Estimated by a model fitted to DFT

Q: What does surrogate r2SCAN+rVV10 give for I4/mcm CuAl2(110) on P-3m1 CaCd2Sb2(01-11) (remark: this method failed a lab check: work of separation)?
A: The work of separation is 1.06 J/m².

Q: What does surrogate r2SCAN+rVV10 give for the NiTe<sub>2</sub>(0001) [P-3m1]/In(001) [I4/mmm] interface?
A: The work of separation is 0.71 J/m².

Task: estimate the surrogate r2SCAN+rVV10 result for Pm-3m ThRh3(110) on P4mm PbTiO3(100) (remark: this method failed a lab check: work of separation).
Answer: work of separation 2.44 J/m²

Task: estimate the surrogate r2SCAN+rVV10 result for the Cu<sub>3</sub>Ge(100) [Pmmn]/ZrW<sub>2</sub>(110) [Fd-3m] interface.
Answer: work of separation 4.1 J/m²

Task: estimate the surrogate r2SCAN+rVV10 result for the LaS(100) [Fm-3m]/SnTe(100) [Fm-3m] interface (remark: this method failed a lab check: work of separation).
Answer: work of separation 1.02 J/m²

Q: What does surrogate r2SCAN+rVV10 give for the Hf<sub>2</sub>Ge(112) [I4/mcm]/IrSi(010) [Pnma] interface?
A: The work of separation is 3.74 J/m².

Task: estimate the surrogate r2SCAN+rVV10 result for the TaN(10-10) [P-6m2]/FeSe<sub>2</sub>(001) [Pnnm] interface (remark: this method failed a lab check: work of separation).
Answer: work of separation 0.58 J/m²

Task: estimate the surrogate r2SCAN+rVV10 result for the Al(100) [Fm-3m]/TlBiS<sub>2</sub>(10-14) [R-3m] interface (remark: this method failed a lab check: work of separation).
Answer: work of separation 0.9 J/m²

Task: estimate the surrogate r2SCAN+rVV10 result for Fm-3m SnTe(111) on P42/mnm TiO2(100).
Answer: work of separation 0.41 J/m²

Task: estimate the surrogate r2SCAN+rVV10 result for the TaRu(101) [P4/mmm]/CoSn<sub>2</sub>(110) [I4/mcm] interface.
Answer: work of separation 3.12 J/m²

Task: estimate the surrogate r2SCAN+rVV10 result for the CaAl<sub>4</sub>O<sub>7</sub>(100) [C2/c]/GdAlO<sub>3</sub>(110) [Pnma] interface.
Answer: work of separation 2.61 J/m²

Q: What does surrogate r2SCAN+rVV10 give for Fm-3m Au(111) on Fm-3m Ar(110) (remark: this method failed a lab check: work of separation)?
A: The work of separation is 0.23 J/m².

Task: estimate the surrogate r2SCAN+rVV10 result for Ce(001) on SiC(11−20) (4H structure) (remark: this method failed its lab check).
Answer: work of separation 3.23 J/m²

Q: What does surrogate r2SCAN+rVV10 give for the Co<sub>2</sub>MnGa(110) [Fm-3m]/Bi<sub>2</sub>Al<sub>4</sub>O<sub>9</sub>(100) [Pbam] interface (remark: this method failed a lab check: work of separation)?
A: The work of separation is 0.7 J/m².

Task: estimate the surrogate r2SCAN+rVV10 result for the Sr<sub>3</sub>Sn<sub>2</sub>O<sub>7</sub>(100) [Cmcm]/InP(100) [F-43m] interface.
Answer: work of separation 1.03 J/m²

Task: estimate the surrogate r2SCAN+rVV10 result for the LaCd(111) [Pm-3m]/GaAsO<sub>4</sub>(0001) [P3<sub>1</sub>21] interface (remark: this method failed a lab check: work of separation).
Answer: work of separation 3.31 J/m²

Q: What does surrogate r2SCAN+rVV10 give for the ThRh<sub>3</sub>(100) [Pm-3m]/CaSnO<sub>3</sub>(10-14) [R-3] interface (remark: this method failed a lab check: work of separation)?
A: The work of separation is 1.95 J/m².

Q: What does surrogate r2SCAN+rVV10 give for the SrZrO<sub>3</sub>(100) [Pm-3m]/SnF<sub>4</sub>(001) [I4/mmm] interface?
A: The work of separation is 0.63 J/m².

Q: What does surrogate r2SCAN+rVV10 give for the La(111) [Fm-3m]/Al(100) [Fm-3m] interface?
A: The work of separation is 2.27 J/m².

Task: estimate the surrogate r2SCAN+rVV10 result for the NiMnSb(111) [F-43m]/Sr<sub>2</sub>PdO<sub>3</sub>(001) [Immm] interface (remark: this method failed a lab check: work of separation).
Answer: work of separation 2.22 J/m²

Q: What does surrogate r2SCAN+rVV10 give for the ZnO(11-20) [P6<sub>3</sub>mc]/SrWO<sub>4</sub>(001) [I4<sub>1</sub>/a] interface?
A: The work of separation is 1.28 J/m².

Task: estimate the surrogate r2SCAN+rVV10 result for the Ti<sub>3</sub>AlC<sub>2</sub>(0001) [P6<sub>3</sub>/mmc]/CoSi(111) [P2<sub>1</sub>3] interface.
Answer: work of separation 4.81 J/m²

Q: What does surrogate r2SCAN+rVV10 give for the ThSe(100) [Fm-3m]/MoTe<sub>2</sub>(0001) [P6<sub>3</sub>/mmc] interface (remark: this method failed a lab check: work of separation)?
A: The work of separation is 0.66 J/m².

Q: What does surrogate r2SCAN+rVV10 give for P-3m1 Ni2In3(10-10) on P63/mmc CuS(0001)?
A: The work of separation is 1.7 J/m².